Compound & Space group & Method & Result \\
\hline
RbCu₃S₂ & P3̄m1 & ML-r²SCAN & reflectance below the gap 0.143 \\
LaAuPtZn₅ & Imm2 & ML-r²SCAN & Poisson ratio 0.379 \\